# Learned estimates of DFT results (not calculations)

Q: What does ML-r2SCAN give for Nb3Ti on amorphous HfO2 (remark: a learned potential made the glass)?
A: The ideal work of separation with unrelaxed surfaces is 3.40 J/m².

Task: estimate the ML-r2SCAN result for TaLa on amorphous HfO2 with 2 O/nm² between them (remark: a learned potential made the glass).
Answer: ideal work of separation with unrelaxed surfaces 3.15 J/m²